Surrogate-model predictions

{"compound": "monoclinic HfO2", "system": "nearest-neighbour configuration of the B_Hf substitutional defect and substitutional Sr on the Hf site", "method": "ML-predicted HSE06", "remark": "shallow levels aren't counted", "energy of the 0/-1 transition above the valence band top [eV]": 0.85}